Estimates for ideal, clean interfaces

1. ilmenite-type CaSnO$_{3}$(01$\bar{1}$2)/trigonal Pr$_{2}$O$_{2}$Se(01$\bar{1}$1): ML-estimated r2SCAN+rVV10 interfacial work of separation 1.2 J/m2